Estimates, from a fitted model

# ML-estimated bulk modulus [GPa]; ML-estimated enthalpy of formation [eV/atom]; ML-estimated heat conductivity [W m⁻¹ K⁻¹]; ML-estimated atomic volume [Å³]
Be3Al1.9Cr0.1Si6O18, 172 -3.16 8.9 11.79
lanthanum iron thallium oxide (La2FeTlO6), 151 -2.57 2.71 13.45
magnesium calcium iron oxide (Mg0.172Ca0.043Fe0.762O), 154 -1.83 4.50 10.18
CoGe0.96Si0.04, 164 -0.22 8.0 12.80
sodium yttrium selenide (NaYSe2), 40.9 -1.95 3.12 25.4
P5N6, 82 -0.15 36.4 12.04
F2, 4.01 -0.22 2.33 15.15
Zn3CoSe4O12, 47.3 -1.27 1.63 13.63
Cd0.85Ir0.15, 80 -0.06 16.5 20.6
Na0.95Li0.05 (space group P63/mmc), 7.1 0.00 98 38.4
cesium manganese fluoride (Cs3MnF3), 22.6 -2.46 0.74 26.8
europium oxide (EuO6), 28.6 -1.11 1.86 14.48
YIO, 37.8 -3.02 3.53 24.0
Fe1.8Mg0.2SiO4, 146 -2.29 2.95 10.77
CdZn, 52 -0.02 96 18.45
MnB0.2S0.8, 75 -0.74 3.52 15.26
TiSrSiO5, 120 -3.32 2.69 12.17
Ca0.95Sr0.05CO3, 70 -2.53 1.83 11.93
silver tellurate, 80 -0.75 1.51 14.01
intermetallic Nb0.8Mo0.2, 187 -0.06 50 17.41
intermetallic LaMnPd4, 125 -0.66 22.3 17.82
calcium oxide (Ca3O), 31.9 -1.55 47.3 30.3
Rb2W0.95S0.05O4, 26.9 -2.33 1.11 20.1
TaC0.2485N0.7455, 350 -1.07 49.6 10.63